ML-r²SCAN+D3 gives a-Ge0.13As0.12Te0.75 (remark: a learned potential made the glass) a predicted Eg (without band tails) of 0.9 eV.
ML-HSE06 with spin–orbit coupling gives In0.75Al0.25Sb/AlAs0.1875Sb0.8125 on InP(001) (remark: this method failed a lab check) an Ec(AlAs0.1875Sb0.8125) - Ec(In0.75Al0.25Sb) of 0.2 eV.